Mg2Sn2As3N (C2), V_Mg⁰, Mg-rich by ML-r2SCAN meta-GGA → E_f 4.2 eV
Sr2CuTaTe5 (strontium copper tantalum telluride) (P21/c) by ML-r2SCAN meta-GGA → predicted electronic band gap 0.1 eV
Be3Si3O6N2 (R3) by ML-r2SCAN meta-GGA → incompressibility 170 GPa
P4/nmm PrOCl(001) deposited on P-4m2 Al2AsP(100) [zincblende (110)] by ML-r2SCAN+rVV10 with HSE06 band edges (remark: 4f levels left out) → valence band lineup (PrOCl measured from Al2AsP) -2.5 eV
R32 Ni3Se2(10-11) grown on Fm-3m PbS(100) by ML-r2SCAN+rVV10 (remark: this method failed a lab check) → work of separation per unit area 0.7 J/m2
Ti2Pd on Cd2SeTe(001) by ML-r2SCAN meta-GGA → energy per unit interface area 0.1 J/m2
Zr-Co-Ga compound Zr2Co2Ga (Cmmm) by ML-r2SCAN meta-GGA → predicted electronic band gap 0.0 eV
ordered Hf0.5Ti0.5O2 (P-1), Nb_Hf by ML-r2SCAN with HSE06 band edges (remark: further charges may be stable) → ε(0/+) − Ev 3.8 eV
CaCeY3FeB13 (Pm) by ML-r2SCAN meta-GGA → shear elastic modulus 152 GPa
Mg4Zn2Co3NiO13 (C2/c), V_O⁰, O-rich by ML-r2SCAN meta-GGA → E_f 2.3 eV
Ba(AsF6)2 (P1), Si on As's site, in the growth that favours it most by ML-r2SCAN+rVV10 with HSE06 band edges (remark: further charges may be stable) → defect formation energy E^f for a mid-gap Fermi level 0.4 eV
81TiO2-19Lu2O3 glass (mol%) by ML-r2SCAN meta-GGA (remark: a learned potential made the glass) → static k value 24
RbTmGeOs2O6 (Pmm2) by ML-r2SCAN meta-GGA → E_form -1.9 eV/atom
Ca3Zn3Ga2GePIr2 (Cmmm) by ML-r2SCAN meta-GGA → intraband plasma frequency 3.7 eV
CaZrO3 (calcium zirconium oxide) (Pnma), oxygen diffusion via vacancies, ion charge: -2, path: the easiest by ML-HSE06 on a learned potential's paths → activation energy for migration 0.6 eV
RbSr4ScAl2MoO12(0 0 1) slab (P42/mmc) by ML-r2SCAN meta-GGA → VBM depth below vacuum 3.1 eV
KHg2Br5 (potassium mercury bromide) (P21/m) by ML-r2SCAN+rVV10 → incompressibility 16 GPa
In(101)/1L-BiOI junction by ML-r2SCAN+rVV10 with HSE06 band edges (remark: this method failed a lab check) → φBn -0.4 eV
P63/mmc Re(0001) on P-4m2 InGaP2(112) [zincblende (110)] by ML-r2SCAN+rVV10 (remark: this method failed a lab check) → work of separation per unit area 2.8 J/m2
Bi-Pd compound BiPd3 (Cc) by ML-r2SCAN meta-GGA → E_form -0.2 eV/atom
ordered MgSn0.5Ge0.5P2 (I-4) by ML-r2SCAN+rVV10 → incompressibility 68 GPa
orthorhombic SrRuO3 by ML-r2SCAN meta-GGA (remark: without LO-TO splitting) → highest Γ-point phonon frequency 649 cm⁻¹
WSi2 on AlGaSb2(110) by ML-r2SCAN meta-GGA → energy per unit interface area 1.8 J/m2
ZnInP (R-3m) by ML-r2SCAN meta-GGA → incompressibility 50 GPa
AuIn2(111)/1L-MoSe2 junction by ML-r2SCAN+rVV10 → work of separation without relaxation 0.4 J/m2
Ti-Mn-Al compound Ti2Mn3Al (P4/mmm) by ML-r2SCAN meta-GGA → shear elastic modulus 62 GPa
Zn2TiTe4 (P3), (01-11) surface by ML-r2SCAN+rVV10 → γ_surf 0.4 J/m2
Cr3Nb5Se20 (chromium niobium selenide) (P1) by ML-r2SCAN+rVV10 → intraband plasma frequency 1.1 eV
Ba2CaP2 (barium calcium phosphide) (P21/c), K_Ba by ML-HSE06 hybrid DFT (remark: further charges may be stable) → ε(−/0) − Ev 0.3 eV
TiNb3O6 (titanium niobium oxide) (P6322), V_Nb⁰, Nb-rich by ML-r2SCAN meta-GGA → E_f 3.5 eV
PaTcGe (protactinium technetium germanide) (Pnma) by ML-r2SCAN meta-GGA → shear elastic modulus 52 GPa
Th-Cu-Sn compound ThCu5Sn (Pnma), (2 1 0) face by ML-r2SCAN+rVV10 → γ_surf 1.8 J/m2